## Mg2TeS (P2/m)
ML-r2SCAN+rVV10 results
estimated band gap E_g: 1.93 eV

## (110)-oriented Zr4CoNi surface (I422, no. 97)
ML-DFT-r2SCAN results
WF: 3.37 eV

## In0.4375Ga0.5625P/In0.5Al0.3125Ga0.1875P, (001) orientation, at the in-plane lattice constant of GaAs
ML-HSE06 + SOC results
remark: this method failed a lab check
conduction-band edge of In0.5Al0.3125Ga0.1875P above that of In0.4375Ga0.5625P: 0.06 eV

## LaV2O6(IO3) (Pbcm, no. 57), Mo_V defect
ML-DD-RSH-CAM results
remark: further charges may be stable
(+/0) level relative to the valence band maximum: 3.20 eV

## InAl2As3 (Cc, no. 9)
ML-DFT-r2SCAN results
Tr(κ_L)/3 of the isotopically pure material at room temperature (BTE, r2SCAN functional): 20.6 W m-1 K-1

## amorphous Ge39Ga6Se55
ML-r2SCAN+D3 results
remark: a learned potential made the glass
formation energy E_f: -0.21 eV atom⁻¹

## amorphous Ti72La19Nb9 oxide
ML-r2SCAN with HSE06's shift results
remark: a learned potential made the glass; this method failed a lab check
estimated band gap energy by the Tauc method: 4.17 eV

## LiSrAsS3 (P21/c, no. 14)
ML-DFT-r2SCAN results
estimated band gap E_g: 2.18 eV